Note: every value here is a machine-learned estimate of the named method's result; none was calculated or measured. Some random noise has been added.

Evaluating the bulk-to-interface segregation energy for Te on a host lattice site in the interfacial region of a-Y$_{0.8}$Al$_{0.2}$O$_{1.5}$/Si(001) (remark: an idealized interface; a learned potential made the glass) with ML-estimated DFT (r2SCAN) gives about -0.6 eV.
With exchange and correlation described by ML-estimated hybrid DFT (HSE06), the interstitial binding energy (relative to the existing neutral cluster and a distant neutral interstitial, positive if bound) for a single Cr interstitial attached to a dopant-vacancy complex of composition Ga2V in diamond cubic Si (Fd-3m) is 2.14 eV.
Result for the (Ru_Si + Y_Ge) complex in zinc-blende Si0.5Ge0.5 (F-43m, ordered alloy), ML-estimated hybrid DFT (HSE06) level, complex binding energy (energy released on pairing) for neutral defects: about 2.34 eV.
With the ML-estimated DFT (r2SCAN) functional, the solute segregation energy (energy with the dopant at its preferred interface site less that with it in the semiconductor) for one N atom in place of a host Si atom at the buried interface of PdSi-covered SiGe(110) (remark: an idealized interface) works out to -2.5 eV.
According to ML-estimated hybrid DFT (HSE06), the sequential binding energy (energy with which the preformed neutral cluster holds one further neutral interstitial) for Cl at an interstitial site trapped by the dopant-decorated vacancy In3V in diamond-cubic germanium equals about 3.11 eV.
If ML-estimated DFT (r2SCAN) is used for the Ba/Si(001) heterointerface hosting one Ta atom in an interstitial position (remark: an idealized interface), the resulting segregation energy (final minus initial energy as the dopant leaves the semiconductor interior for the best interface site) is -0.18 eV.
As for PdGa$_{5}$ on Si(110) with Be occupying one Si site at the interface (remark: an idealized interface), the interface segregation energy with ML-estimated DFT (r2SCAN) comes out at -1.2 eV.
The predicted relaxed film-substrate work of separation for a film of Au(111) on MgWO$_{4}$(010) with S at an areal density of 5.1 nm^-2 at the interface (remark: not checked against measurements), using ML-estimated DFT (r2SCAN), is 0.2 J/m².
The value we adopt for the ML-estimated hybrid DFT (HSE06) association energy for neutral defects (isolated defects minus complex) of Zn_Mo–Nb_i in 2H-moly disulfide is about 2.27 eV.
